germanium–Si0.6875Ge0.28125Sn0.03125 heterointerface grown on AlAs(110) by ML-HSE06 + SOC (remark: this method failed a lab check) => CBO (second layer relative to the first layer) -0.2 eV
yttrium disilicate (110)/rhenium(0001) interface by ML-r²SCAN+rVV10 with HSE06 band edges => Ec − EF at the interface 2.3 eV
Si2LaCu2Al7 (space group No. 166) by ML-r²SCAN => plasma frequency ωp 4.6 eV
tetragonal Nb3Si2(100) deposited on Sr3GeO5(101) (P4/ncc) by ML-r²SCAN+rVV10 with HSE06 band edges (remark: this method failed a lab check) => Ec − EF at the interface 1.1 eV